Surrogate-model predictions

* LaYO3(100) on top of cubic CuI(110): ML-r2SCAN+rVV10 interfacial work of separation 0.96 J m-2
* NbAs2(001) on top of Mo2C(010): ML-r2SCAN+rVV10 interfacial work of separation 4.05 J m-2
* PbS(111) on top of SbI3(0001): ML-r2SCAN+rVV10 interfacial work of separation 0.26 J m-2
* Al(111) on top of Ni2Si(001): ML-r2SCAN+rVV10 interfacial work of separation 3.25 J m-2
* SrHCl(001) on top of CsGeI3(11-20): ML-r2SCAN+rVV10 interfacial work of separation 0.17 J m-2
* CaCl2(100) on top of Zn2SnO4(001) [spinel (100)]: ML-r2SCAN+rVV10 interfacial work of separation 0.63 J m-2
* Al(100) on top of XeF4(10-2): ML-r2SCAN+rVV10 (remark: this method failed a lab check: work of separation) interfacial work of separation 5.34 J m-2
* RbIO3(11-20) on top of SrS(100): ML-r2SCAN+rVV10 interfacial work of separation 0.51 J m-2
* Fddd TiGe2(001) on I41/amd Sn(100): ML-r2SCAN+rVV10 interfacial work of separation 1.4 J m-2
* Ti8C5(01-12) on top of Na2Te(111): ML-r2SCAN+rVV10 (remark: this method failed a lab check: work of separation) interfacial work of separation 0.59 J m-2
* Fm-3m Ca(111) on P6/mmm CoSn(10-10): ML-r2SCAN+rVV10 interfacial work of separation 2.15 J m-2
* PdGa(110) on top of Ta2N(10-10): ML-r2SCAN+rVV10 interfacial work of separation 3.08 J m-2
* V(110) bonded to Si-ended Ti3SiC2(0001): ML-r2SCAN+rVV10 (remark: this method has passed no lab check, and failed one on pairs that react) interfacial work of separation 4.97 J m-2
* IrGe(001) on top of FeRh(110): ML-r2SCAN+rVV10 interfacial work of separation 3.17 J m-2
* Au(111) on top of HgPo(110): ML-r2SCAN+rVV10 interfacial work of separation 1.43 J m-2
* NbGa3(112) on top of RbErS2(10-14): ML-r2SCAN+rVV10 (remark: this method failed a lab check: work of separation) interfacial work of separation 0.82 J m-2
* LiTl(100) on top of TiAl3(101): ML-r2SCAN+rVV10 interfacial work of separation 1.89 J m-2
* R-3c IrF3(01-12) on F-43m BN(110): ML-r2SCAN+rVV10 interfacial work of separation 1.09 J m-2
* Pn-3m Cu2O(111) on P3121 Se(10-10): ML-r2SCAN+rVV10 interfacial work of separation 0.84 J m-2
* IrSi(011) on top of Zr2Si(101): ML-r2SCAN+rVV10 interfacial work of separation 3.92 J m-2
* RbLuSe2(0001) on top of Cs2PtCl6(111): ML-r2SCAN+rVV10 interfacial work of separation 0.38 J m-2
* Sc2C(0001) on top of hexagonal MoS2(0001): ML-r2SCAN+rVV10 (remark: this method failed a lab check: work of separation) interfacial work of separation 2.85 J m-2
* Pd3B(001) on top of Ta2AlC(0001): ML-r2SCAN+rVV10 interfacial work of separation 4.51 J m-2
* Be(10-11) on top of CoB(210): ML-r2SCAN+rVV10 interfacial work of separation 4.1 J m-2
* La(111) on RuB2(110) (ruthenium diboride structure): ML-r2SCAN+rVV10 (remark: this method has passed no lab check, and failed one on pairs that react) interfacial work of separation 3.06 J m-2
* YGa2(10-11) on top of ErMg(110): ML-r2SCAN+rVV10 interfacial work of separation 2.23 J m-2
* V(110) on TiB(101) (FeB structure): ML-r2SCAN+rVV10 (remark: this method has passed no lab check, and failed one on pairs that react) interfacial work of separation 5.06 J m-2
* Fm-3m TaN(100) on Fm-3m NdTe(100): ML-r2SCAN+rVV10 interfacial work of separation 1.47 J m-2
* Pd7Se2(10-1) on top of Sr4P2O(001): ML-r2SCAN+rVV10 (remark: this method failed a lab check: work of separation) interfacial work of separation 1.87 J m-2
* TiSi2(001) (Fddd) on top of AgCoO2(0001): ML-r2SCAN+rVV10 (remark: this method failed a lab check: work of separation) interfacial work of separation 2.32 J m-2
* Cmcm HfTe5(010) on P63/mmc NiAs(10-11): ML-r2SCAN+rVV10 interfacial work of separation 0.7 J m-2
* ScTe(10-11) on top of CuAu(001): ML-r2SCAN+rVV10 interfacial work of separation 2.47 J m-2